Estimated by a model fitted to DFT

wurtzite GaN, C_N-Cl_i pair by estimated HSE06 -> binding energy for all-neutral constituents 3 eV